At the ML-r2SCAN+rVV10 level, amorphous Ga11Sn7Se36S46 (remark: a learned potential made the glass) shows a Young's modulus (Y) of 18 GPa.
At the ML-r2SCAN level, Al$_{15}$Fe$_{65}$Ta$_{20}$ amorphous alloy (remark: a learned potential made the glass; the modulus is about 15% above a fully relaxed glass's) shows a Young's modulus (Y) of 146 GPa.
According to ML-r2SCAN+rVV10, a-Hf$_{0.81}$Si$_{0.09}$Ti$_{0.07}$Ta$_{0.03}$O$_{2.015}$ (remark: a learned potential made the glass) has a Young's modulus (Y) of 138 GPa.
According to ML-r2SCAN+rVV10, a-LaHfAlZrO$_x$N$_y$ (La:Hf:Al:Zr = 57:16:16:11, O:N = 41:59) (remark: a learned potential made the glass) has a Young's modulus (Y) of 92 GPa.
According to ML-r2SCAN+rVV10, Co$_{42}$Hf$_{58}$ amorphous alloy (3.434 g/cm3) (remark: a learned potential made the glass) has a Young's modulus (Y) of 203 GPa.
According to ML-r2SCAN+rVV10, a-Si$_{0.77}$Ga$_{0.23}$O$_{1.885}$ (remark: a learned potential made the glass) has a Young's modulus (Y) of 64 GPa.
At the ML-r2SCAN level, a-Fe$_{76}$Ga$_4$P$_{11}$Te$_9$ (remark: a learned potential made the glass; the modulus is about 15% above a fully relaxed glass's) shows a Young's modulus (Y) of 111 GPa.
According to ML-r2SCAN+rVV10, a-HfO$_x$N$_y$ (O:N = 81:19) (remark: a learned potential made the glass) has a Young's modulus (Y) of 160 GPa.
According to ML-r2SCAN+rVV10, a-La$_{0.68}$Al$_{0.17}$Ti$_{0.15}$O$_{1.575}$ (remark: a learned potential made the glass) has a Young's modulus (Y) of 88 GPa.
At the ML-r2SCAN+rVV10 level, a-Nb$_{0.53}$Ti$_{0.47}$O$_{2.265}$ (remark: a learned potential made the glass) shows a Young's modulus (Y) of 89 GPa.
According to ML-r2SCAN+rVV10, amorphous Si55C37H5Ti3 at 2.354 g/cm³ (remark: a learned potential made the glass) has a Young's modulus (Y) of 163 GPa.
At the ML-r2SCAN+rVV10 level, a-Te$_{0.38}$Bi$_{0.34}$Ga$_{0.14}$Al$_{0.14}$O$_{1.69}$ (remark: a learned potential made the glass) shows a Young's modulus (Y) of 51 GPa.
At the ML-r2SCAN level, amorphous Ni68Nb32 (remark: a learned potential made the glass; the modulus is about 15% above a fully relaxed glass's) shows a Young's modulus (Y) of 137 GPa.
According to ML-r2SCAN+rVV10, a-P$_{0.38}$Al$_{0.36}$Si$_{0.17}$K$_{0.09}$O$_{1.875}$ (remark: a learned potential made the glass) has a Young's modulus (Y) of 56 GPa.
At the ML-r2SCAN+rVV10 level, a-As$_{48}$Ga$_{25}$Te$_{27}$ (remark: a learned potential made the glass) shows a Young's modulus (Y) of 34 GPa.
According to ML-r2SCAN+rVV10, a-Te$_{0.65}$Ti$_{0.19}$La$_{0.09}$B$_{0.07}$O$_{1.92}$ (remark: a learned potential made the glass) has a Young's modulus (Y) of 52 GPa.
According to ML-r2SCAN+rVV10, amorphous Zn78Ti22 oxide (remark: a learned potential made the glass) has a Young's modulus (Y) of 95 GPa.
At the ML-r2SCAN level, a-Al$_{32}$N$_{24}$W$_{44}$ (remark: a learned potential made the glass; the modulus is about 15% above a fully relaxed glass's) shows a Young's modulus (Y) of 193 GPa.
At the ML-r2SCAN+rVV10 level, a-Ge$_{63}$Sb$_{37}$ (remark: a learned potential made the glass) shows a Young's modulus (Y) of 53 GPa.
At the ML-r2SCAN+rVV10 level, a-Al$_{28}$S$_{15}$Te$_{57}$ (remark: a learned potential made the glass) shows a Young's modulus (Y) of 25 GPa.
According to ML-r2SCAN+rVV10, a-Si–N–H (55 at.% Si, 17 at.% N and 28 at.% H, 2.388 g/cm3) (remark: a learned potential made the glass) has a Young's modulus (Y) of 113 GPa.
At the ML-r2SCAN+rVV10 level, a-C$_{29}$Fe$_{21}$N$_{19}$Si$_{31}$ (2.306 g/cm3) (remark: a learned potential made the glass) shows a Young's modulus (Y) of 167 GPa.
At the ML-r2SCAN+rVV10 level, a-As$_{33}$Sb$_9$Se$_{17}$Te$_{41}$ (remark: a learned potential made the glass) shows a Young's modulus (Y) of 19 GPa.
At the ML-r2SCAN+rVV10 level, a-SrTeO$_x$N$_y$ (Sr:Te = 73:27, O:N = 78:22) (remark: a learned potential made the glass) shows a Young's modulus (Y) of 46 GPa.
According to ML-r2SCAN+rVV10, amorphous 68ZrO₂-19MgO-13CaO (mol%) (remark: a learned potential made the glass) has a Young's modulus (Y) of 127 GPa.
At the ML-r2SCAN+rVV10 level, a-In$_{0.91}$Hf$_{0.09}$O$_{1.545}$ (remark: a learned potential made the glass) shows a Young's modulus (Y) of 112 GPa.
At the ML-r2SCAN+rVV10 level, a-SiYO$_x$N$_y$ (Si:Y = 85:15, O:N = 92:8) (remark: a learned potential made the glass) shows a Young's modulus (Y) of 81 GPa.
According to ML-r2SCAN+rVV10, a-Si–B–N–H (71 at.% Si, 7 at.% B, 15 at.% N and 7 at.% H, 2.279 g/cm3) (remark: a learned potential made the glass) has a Young's modulus (Y) of 116 GPa.
At the ML-r2SCAN+rVV10 level, a-Al$_9$Sb$_{32}$Se$_{59}$ (remark: a learned potential made the glass) shows a Young's modulus (Y) of 21 GPa.
At the ML-r2SCAN+rVV10 level, a-Ge$_{24}$Si$_6$Te$_{70}$ (remark: a learned potential made the glass) shows a Young's modulus (Y) of 20 GPa.
At the ML-r2SCAN+rVV10 level, a-Al$_{0.41}$B$_{0.31}$Si$_{0.28}$O$_{1.64}$ (remark: a learned potential made the glass) shows a Young's modulus (Y) of 71 GPa.
At the ML-r2SCAN+rVV10 level, a-Pb$_{0.41}$Te$_{0.38}$Ge$_{0.21}$O$_{1.59}$ (remark: a learned potential made the glass) shows a Young's modulus (Y) of 35 GPa.